compound  functional  areal energy density of the interface [J/m^2]
niobium diboride/F-terminated diamond(111) contact  ML-r²SCAN  -3.6
Zr2Cu/AlGaAs2(110) contact  ML-r²SCAN  -0.5
yttrium dodecaboride/β-Ga2O3(-201) contact  ML-r²SCAN  -1.2
iridium/β-Ga2O3(001) contact  ML-r²SCAN  2.8
Nb3Ga2/gallium nitride (000-1) contact  ML-r²SCAN  1.7
YNi/aluminum phosphide (001) contact  ML-r²SCAN  -0.8
TiRh3/β-Ga2O3(100) contact  ML-r²SCAN  0.4
nickel monophosphide/SiGe(001) contact  ML-r²SCAN  1.1
titanium carbide/aluminum nitride (0001) contact  ML-r²SCAN  1.1
nickel disilicide/indium arsenide (110) contact  ML-r²SCAN  1.0
TaNi2 on AlGaAs2(110)  ML-r²SCAN  1.1
ZrMo2 on ZnO(0001)  ML-r²SCAN  -4.2
AuCu3 on 4H-SiC(000-1)  ML-r²SCAN  1.6
rhodium/α-Ga2O3(0001) contact  ML-r²SCAN  2.3
TiNi on SiGe(001)  ML-r²SCAN  0.0
Zr3Si2/gallium arsenide (110) contact  ML-r²SCAN  0.4
barium/AlGaAs2(001) contact  ML-r²SCAN  -2.0
TaNi3/InGaP2(001) contact  ML-r²SCAN  0.6
copper dialuminide/AlGaAs2(001) contact  ML-r²SCAN  0.9
ZrGa on CdZnTe2(001)  ML-r²SCAN  0.2
Pd2As/6H-SiC(000-1) contact  ML-r²SCAN  1.0
rhodium silicide/4H-SiC(0001) contact  ML-r²SCAN  1.7
Yb3Si5 on BAs(001)  ML-r²SCAN  0.3
RuO2 on Si(110)  ML-r²SCAN  -5.7